* Y3IrMg3SnGa in P-6: ML-r²SCAN shear modulus G 40.9 GPa
* amorphous Si0.65Ba0.24Zr0.11O1.76: ML-r2SCAN with HSE06's shift (remark: a learned potential made the glass; this method failed a lab check) estimated Tauc gap 5.90 eV
* film of Sb (0001) on Ti-terminated CaTiO3 (010) (orthorhombic perovskite structure): ML-r2SCAN+rVV10 (remark: this method failed a lab check) interfacial work of separation 0.41 J/m²
* amorphous Si53Fe40H7 at 2.535 g/cm³: ML-r²SCAN (remark: a learned potential made the glass) zero-frequency dielectric constant 17.7
* Na6UO6 in R-3m: ML-HSE ε∞ 2.77
* Mg10Te8As4S7 in P2/c: ML-r2SCAN+rVV10 effective mass of a hole (m*h) 0.54 m₀
* Ta3N5 in Cmcm, interstitial Cu: ML-r2SCAN with HSE06 band edges (remark: further charges may be stable) trap level Et − Ev (+1/0) 2.25 eV
* HfRe in Pm-3m: ML-GGA-PBEsol E_f -0.27 eV per atom
* CdGa2(P2O7)2 in P21/c: ML-r²SCAN effective mass of a hole (m*h) 6.1 m₀
* P-3m1 MgCl2(0001) on Fm-3m CaF2(111): ML-r2SCAN+rVV10 with HSE06 band edges Ev(MgCl2) - Ev(CaF2) 0.56 eV
* RuTi9O20 in Cmmm: ML-r²SCAN shear modulus G 113 GPa
* ZnGeAs2 (100) (I-42d)/CdTe (110) (F-43m): ML-r2SCAN+rVV10 with HSE06 band edges Ev(ZnGeAs2) - Ev(CdTe) 0.54 eV
* Mg7In5Ni2Hg in C2/m: ML-r²SCAN E_f -0.14 eV per atom
* crystalline Ni3Ru gate electrode on a-HfO2: ML-r²SCAN (remark: a learned potential made the glass) unrelaxed W_sep 1.57 J/m²
* NaCa3PrSi4O13 in P4/nmm: ML-r²SCAN effective mass of a hole (m*h) 4.9 m₀
* amorphous S52Se15Si33: ML-r2SCAN with HSE06's shift (remark: a learned potential made the glass; this method failed a lab check) estimated Tauc gap 3.13 eV
* Y2Si4CN6 in C2/c: ML-r²SCAN clamped-ion permittivity ε∞ computed with the r2SCAN functional 5.30
* Ti6CCl12 in P1: ML-r2SCAN+U+rVV10 CBM effective mass 19.3 m₀
* amorphous SiO2/HfO2 stack with an oxide layer whose cations are 75% magnesium and 25% lead: ML-r²SCAN (remark: a learned potential made the glass; this method failed a lab check; the HfO2 is largely crystalline) change in threshold voltage -0.549 V
* Eu3Mn2AmO8 (010) surface in Amm2: ML-r²SCAN E_surf 1.09 J/m²
* amorphous Sb3Se75Te22: ML-r2SCAN+rVV10 (remark: a learned potential made the glass) Young's modulus (Y) 14.2 GPa
* single-layer SnSe2 on a RuAl (110) electrode: ML-r2SCAN+rVV10 with HSE06 band edges (remark: this method failed a lab check) Schottky barrier height for electrons 0.35 eV
* Ti11MnV11FeB16 in Amm2: ML-r²SCAN estimated band gap 0.00 eV
* CaMg2As2 (0001) (P-3m1)/BaTe3 (100) (P-421m): ML-r2SCAN+rVV10 with HSE06 band edges Ev(CaMg2As2) - Ev(BaTe3) 0.84 eV
* a-Ti0.5Nd0.5O1.07N0.46 deposited on single-layer WS2: ML-r2SCAN with hybrid band edges (remark: a learned potential made the glass; this method failed a lab check; 4f levels left out) conduction band offset (barrier for electrons) 1.93 eV
* P21/m PbTi3O7(001) on P-3m1 CaI2(0001): ML-r2SCAN+rVV10 with HSE06 band edges Ev(PbTi3O7) - Ev(CaI2) -0.06 eV
* YRh in Pm-3m, (211) surface: ML-r²SCAN WF 3.13 eV
* amorphous SiO2/HfO2 stack with an oxide layer whose cations are 50% actinium and 50% promethium: ML-r²SCAN (remark: a learned potential made the glass; this method failed a lab check; the HfO2 is largely crystalline) change in threshold voltage -0.585 V
* R-3m NaHF2(11-20) on P4/nmm ThOTe(001): ML-r2SCAN+rVV10 with HSE06 band edges Ev(NaHF2) - Ev(ThOTe) -4.59 eV
* amorphous Zr61Ta23Ti8Te8 oxide: ML-r2SCAN+rVV10 (remark: a learned potential made the glass) mass density (ρ) 6.04 g/cc
* Ga6As4S15 in Cm: ML-HSE estimated band gap 2.61 eV
* Ba6Sc2CuNiO12 in P-1: ML-HSE estimated band gap 2.11 eV